ML-hybrid DFT (HSE06) predicts that a H_i center in TiFeRuSi (space group F-43m) (remark: further charges may be stable) has a (+/0) level relative to the valence band maximum of 1.20 eV.